## CoCa$_{2}$SbS$_{6}$ [P2$_{1}$/m]
ML-r2SCAN+U shifted to the HSE06 gap results
lowest photon energy with direct absorption coefficient α$_{dir}$ ≥ 1 μm⁻¹: 1.30 eV

## orthorhombic RbAl2BiAsSe7 [Cmm2]
ML-r2SCAN shifted to the HSE06 gap + spin-orbit coupling results
lowest photon energy with direct absorption coefficient α$_{dir}$ ≥ 1 μm⁻¹: 1.33 eV

## Nd$_{2}$PaK$_{2}$Se$_{6}$ [C2/m]
ML-r2SCAN+rVV10 shifted to the HSE06 gap results
lowest photon energy with direct absorption coefficient α$_{dir}$ ≥ 1 μm⁻¹: 2.08 eV

## CaCuUTe3 [P21/m]
ML-r2SCAN+rVV10 shifted to the HSE06 gap results
lowest photon energy with direct absorption coefficient α$_{dir}$ ≥ 1 μm⁻¹: 0.97 eV

## Al$_{4}$Rb$_{2}$O$_{7}$ [P2/m]
ML-r2SCAN shifted to the HSE06 gap results
lowest photon energy with direct absorption coefficient α$_{dir}$ ≥ 1 μm⁻¹: 6.22 eV

## Rh2SiSe5 [P-1]
ML-r2SCAN shifted to the HSE06 gap + spin-orbit coupling results
lowest photon energy with direct absorption coefficient α$_{dir}$ ≥ 1 μm⁻¹: 1.39 eV

## VNbO$_{2}$Cl$_{4}$ [P1]
ML-r2SCAN shifted to the HSE06 gap results
lowest photon energy with direct absorption coefficient α$_{dir}$ ≥ 1 μm⁻¹: 2.83 eV

## C$_{10}$H$_{11}$ClZnN$_{4}$O [P$\bar{1}$]
ML-r2SCAN+rVV10 shifted to the HSE06 gap results
lowest photon energy with direct absorption coefficient α$_{dir}$ ≥ 1 μm⁻¹: 3.89 eV

## S$_{13}$H$_{12}$BrF$_{3}$O$_{2}$ [P2$_{1}$]
ML-r2SCAN+rVV10 shifted to the HSE06 gap results
lowest photon energy with direct absorption coefficient α$_{dir}$ ≥ 1 μm⁻¹: 3.73 eV

## Si$_{2}$OsAtO$_{6}$ [Pmmn]
ML-r2SCAN shifted to the HSE06 gap results
lowest photon energy with direct absorption coefficient α$_{dir}$ ≥ 1 μm⁻¹: 1.89 eV

## HgSrS$_{2}$ [R$\bar{3}$m]
ML-r2SCAN+rVV10 shifted to the HSE06 gap results
lowest photon energy with direct absorption coefficient α$_{dir}$ ≥ 1 μm⁻¹: 3.89 eV

## MoInLi$_{2}$O$_{6}$ [C2/c]
ML-r2SCAN+U shifted to the HSE06 gap results
lowest photon energy with direct absorption coefficient α$_{dir}$ ≥ 1 μm⁻¹: 2.26 eV